CaZr0.5Hf0.5O3/NaTa0.5Sb0.5O3 heterojunction, (001) orientation, at the in-plane lattice constant of KTaO3 by an ML model of a dielectric-dependent hybrid + SOC (remark: this method failed a lab check) → conduction band offset (NaTa0.5Sb0.5O3 relative to CaZr0.5Hf0.5O3) -1.62 eV
BaTiO3/Ba0.5Pb0.5HfO3 heterojunction, (001) orientation, at the in-plane lattice constant of PrScO3 by an ML model of a dielectric-dependent hybrid + SOC (remark: this method failed a lab check) → conduction band offset (Ba0.5Pb0.5HfO3 relative to BaTiO3) 1.06 eV
LaScO3/La0.5Y0.5Al0.5Lu0.5O3 on LaScO3(001) by an ML model of a dielectric-dependent hybrid + SOC (remark: this method failed a lab check) → conduction band offset (La0.5Y0.5Al0.5Lu0.5O3 relative to LaScO3) 0.67 eV
LaGa0.75In0.25O3/CaZr0.25Ti0.75O3 on SrTiO3(001) by an ML model of a dielectric-dependent hybrid + SOC (remark: this method failed a lab check) → conduction band offset (CaZr0.25Ti0.75O3 relative to LaGa0.75In0.25O3) -1.65 eV
β-Al0.25In0.5Ga1.25O3/β-AlIn0.5Ga0.5O3 heterojunction, (001) orientation, at the in-plane lattice constant of β-Ga2O3 by an ML model of a dielectric-dependent hybrid + SOC (remark: this method failed a lab check) → conduction band offset (β-AlIn0.5Ga0.5O3 relative to β-Al0.25In0.5Ga1.25O3) 0.32 eV
KNbO3/YSc0.5In0.5O3 heterojunction, (001) orientation, at the in-plane lattice constant of Ba0.5Pb0.5TiO3 by an ML model of a dielectric-dependent hybrid + SOC (remark: this method failed a lab check) → conduction band offset (YSc0.5In0.5O3 relative to KNbO3) 3.43 eV
K0.5Na0.5TaO3/AgNbO3 heterojunction, (001) orientation, at the in-plane lattice constant of KNbO3 by an ML model of a dielectric-dependent hybrid + SOC (remark: this method failed a lab check) → conduction band offset (AgNbO3 relative to K0.5Na0.5TaO3) -0.73 eV
β-Al1.25In0.25Ga0.5O3/β-AlIn0.25Ga0.75O3 heterojunction, (010) orientation, at the in-plane lattice constant of β-Ga2O3 by an ML model of a dielectric-dependent hybrid + SOC (remark: this method failed a lab check) → conduction band offset (β-AlIn0.25Ga0.75O3 relative to β-Al1.25In0.25Ga0.5O3) -0.13 eV
LaYO3/La0.5Bi0.5InO3 heterojunction, (001) orientation, at the in-plane lattice constant of BiIn0.5Y0.5O3 by an ML model of a dielectric-dependent hybrid + SOC (remark: this method failed a lab check) → conduction band offset (La0.5Bi0.5InO3 relative to LaYO3) -2.33 eV
β-Al1.25Ga0.75O3/β-Ga2O3 heterojunction, (001) orientation, at the in-plane lattice constant of β-Ga2O3 by an ML model of a dielectric-dependent hybrid + SOC (remark: this method failed a lab check) → conduction band offset (β-Ga2O3 relative to β-Al1.25Ga0.75O3) -1.10 eV
CaHfO3/PbSnO3 heterojunction, (001) orientation, at the in-plane lattice constant of Ba0.5Pb0.5HfO3 by an ML model of a dielectric-dependent hybrid + SOC (remark: this method failed a lab check) → conduction band offset (PbSnO3 relative to CaHfO3) -2.66 eV
β-Al0.25In0.5Ga1.25O3/β-In0.25Ga1.75O3 heterojunction, (010) orientation, at the in-plane lattice constant of β-Ga2O3 by an ML model of a dielectric-dependent hybrid + SOC (remark: this method failed a lab check) → conduction band offset (β-In0.25Ga1.75O3 relative to β-Al0.25In0.5Ga1.25O3) 0.08 eV
LaScO3/PbSnO3 heterojunction, (001) orientation, at the in-plane lattice constant of BaTiO3 by an ML model of a dielectric-dependent hybrid + SOC (remark: this method failed a lab check) → conduction band offset (PbSnO3 relative to LaScO3) -2.59 eV
PbHfO3/SrSnO3 heterojunction, (001) orientation, at the in-plane lattice constant of KTaO3 by an ML model of a dielectric-dependent hybrid + SOC (remark: this method failed a lab check) → conduction band offset (SrSnO3 relative to PbHfO3) 0.04 eV
β-Al0.75In0.5Ga0.75O3/β-Al1.5In0.5O3 heterojunction, (010) orientation, at the in-plane lattice constant of β-Al0.75Ga1.25O3 by an ML model of a dielectric-dependent hybrid + SOC (remark: this method failed a lab check) → conduction band offset (β-Al1.5In0.5O3 relative to β-Al0.75In0.5Ga0.75O3) 0.92 eV
β-Al0.75In0.25GaO3/β-Al1.25In0.5Ga0.25O3 heterojunction, (001) orientation, at the in-plane lattice constant of β-Ga2O3 by an ML model of a dielectric-dependent hybrid + SOC (remark: this method failed a lab check) → conduction band offset (β-Al1.25In0.5Ga0.25O3 relative to β-Al0.75In0.25GaO3) 0.01 eV
La0.5Bi0.5Al0.25Sc0.75O3/SrSnO3 on SrTiO3(001) by an ML model of a dielectric-dependent hybrid + SOC (remark: this method failed a lab check) → conduction band offset (SrSnO3 relative to La0.5Bi0.5Al0.25Sc0.75O3) -0.58 eV
β-Al0.5In0.5GaO3/β-AlGaO3 on β-Al1.5In0.5O3(010) by an ML model of a dielectric-dependent hybrid + SOC (remark: this method failed a lab check) → conduction band offset (β-AlGaO3 relative to β-Al0.5In0.5GaO3) 1.23 eV
La0.5Y0.5GaO3/KTaO3 heterojunction, (001) orientation, at the in-plane lattice constant of Ba0.5Ca0.5ZrO3 by an ML model of a dielectric-dependent hybrid + SOC (remark: this method failed a lab check) → conduction band offset (KTaO3 relative to La0.5Y0.5GaO3) -1.56 eV
PbZrO3/LaIn0.25Lu0.75O3 heterojunction, (001) orientation, at the in-plane lattice constant of Sr0.5Pb0.5TiO3 by an ML model of a dielectric-dependent hybrid + SOC (remark: this method failed a lab check) → conduction band offset (LaIn0.25Lu0.75O3 relative to PbZrO3) 2.62 eV
K0.5Na0.5NbO3/SrHf0.25Sn0.75O3 heterojunction, (001) orientation, at the in-plane lattice constant of SrTiO3 by an ML model of a dielectric-dependent hybrid + SOC (remark: this method failed a lab check) → conduction band offset (SrHf0.25Sn0.75O3 relative to K0.5Na0.5NbO3) 2.05 eV
β-Al0.5In0.25Ga1.25O3/β-Al0.5Ga1.5O3 heterojunction, (010) orientation, at the in-plane lattice constant of β-Al1.5Y0.25Ga0.25O3 by an ML model of a dielectric-dependent hybrid + SOC (remark: this method failed a lab check) → conduction band offset (β-Al0.5Ga1.5O3 relative to β-Al0.5In0.25Ga1.25O3) 0.35 eV
NaNbO3/Ca0.5Pb0.5Hf0.25Ge0.75O3 heterojunction, (001) orientation, at the in-plane lattice constant of KNbO3 by an ML model of a dielectric-dependent hybrid + SOC (remark: this method failed a lab check) → conduction band offset (Ca0.5Pb0.5Hf0.25Ge0.75O3 relative to NaNbO3) 1.22 eV
KTa0.75Nb0.25O3/SrZr0.5Hf0.5O3 on KTaO3(001) by an ML model of a dielectric-dependent hybrid + SOC (remark: this method failed a lab check) → conduction band offset (SrZr0.5Hf0.5O3 relative to KTa0.75Nb0.25O3) 2.39 eV
β-In0.25Ga1.75O3/β-Al0.75Ga1.25O3 heterojunction, (010) orientation, at the in-plane lattice constant of β-Al0.5Ga1.5O3 by an ML model of a dielectric-dependent hybrid + SOC (remark: this method failed a lab check) → conduction band offset (β-Al0.75Ga1.25O3 relative to β-In0.25Ga1.75O3) 1.07 eV
SrTiO3/K0.5Na0.5SbO3 on LSAT(001) by an ML model of a dielectric-dependent hybrid + SOC (remark: this method failed a lab check) → conduction band offset (K0.5Na0.5SbO3 relative to SrTiO3) -1.74 eV
AgTa0.25Nb0.75O3/YInO3 heterojunction, (001) orientation, at the in-plane lattice constant of KNb0.5Sb0.5O3 by an ML model of a dielectric-dependent hybrid + SOC (remark: this method failed a lab check) → conduction band offset (YInO3 relative to AgTa0.25Nb0.75O3) 1.79 eV
YScO3/SrSnO3 heterojunction, (001) orientation, at the in-plane lattice constant of LaInO3 by an ML model of a dielectric-dependent hybrid + SOC (remark: this method failed a lab check) → conduction band offset (SrSnO3 relative to YScO3) -2.93 eV
K0.5Ag0.5NbO3/KNbO3 heterojunction, (001) orientation, at the in-plane lattice constant of PbSnO3 by an ML model of a dielectric-dependent hybrid + SOC (remark: this method failed a lab check) → conduction band offset (KNbO3 relative to K0.5Ag0.5NbO3) -0.06 eV
Ba0.5Pb0.5Hf0.5Ti0.5O3/LaLuO3 on SrZrO3(001) by an ML model of a dielectric-dependent hybrid + SOC (remark: this method failed a lab check) → conduction band offset (LaLuO3 relative to Ba0.5Pb0.5Hf0.5Ti0.5O3) 2.97 eV
PbTi0.25Ge0.75O3/Na0.5Ag0.5TaO3 heterojunction, (001) orientation, at the in-plane lattice constant of NdGaO3 by an ML model of a dielectric-dependent hybrid + SOC (remark: this method failed a lab check) → conduction band offset (Na0.5Ag0.5TaO3 relative to PbTi0.25Ge0.75O3) 0.30 eV
β-Al1.5Ga0.5O3/β-Al0.75Ga1.25O3 on β-Al0.75In0.25GaO3(001) by an ML model of a dielectric-dependent hybrid + SOC (remark: this method failed a lab check) → conduction band offset (β-Al0.75Ga1.25O3 relative to β-Al1.5Ga0.5O3) -0.65 eV